## Sc9Ge3N2 (P-3m1), (10-10) surface
ML-r²SCAN+rVV10 results
surface energy: 1.5 J/m²

## Mn6GaC(010) surface (P-1)
an ML model of the study of adsorption in HSE06 (starting from r²SCAN's structures) results
adsorption energy of S by HSE06: -2.3 eV

## Na3BiHg2O6 (C2/m)
ML-r2SCAN results
estimated band gap: 0.9 eV

## In0.25Al0.5625Ga0.1875As/In0.125Al0.5625Ga0.3125As0.75P0.25 heterojunction on In0.28Al0.72As(001)
ML-HSE06 with spin–orbit coupling results
remark: this method failed a lab check
electron barrier from the first layer into the second: 0.0 eV

## glassy Si–Y–P–O–N (27 at.% Si, 10.3 at.% Y, 2.4 at.% P, 30.2 at.% O and 30.2 at.% N)
ML-r²SCAN+rVV10 results
remark: a learned potential made the glass
formation energy: -2.2 eV/atom

## 4H-SiC (000-1) with a Mg2Y overlayer
ML-r²SCAN with HSE06 band edges results
remark: this method failed a lab check
electron barrier: 1.7 eV

## Fe2CuGa(102) surface (P4/mmm)
an ML model of the study of adsorption in HSE06+D4 (starting from r²SCAN's structures) results
adsorption energy of H by HSE06+D4: -0.8 eV

## AlSb/Al0.0625Ga0.9375As0.5Sb0.5 on ZnTe(001)
ML-HSE06 with spin–orbit coupling results
remark: this method failed a lab check
electron barrier from the first layer into the second: -0.7 eV

## TbZrPt (P-62m)
ML-r2SCAN results
bulk modulus: 107 GPa

## CaInN (P63mc)
ML-r²SCAN+rVV10 results
bulk modulus: 73 GPa

## Ca18Mg4P3N8Cl11 (C2/m)
ML-r²SCAN+rVV10 results
formation energy: -1.9 eV per atom

## glassy W–Ca–P–O (11.8 at.% W, 10 at.% Ca, 9.3 at.% P and 68.8 at.% O)
ML-r²SCAN with HSE06's shift results
remark: a learned potential made the glass; this method failed a lab check
estimated Tauc gap: 4.6 eV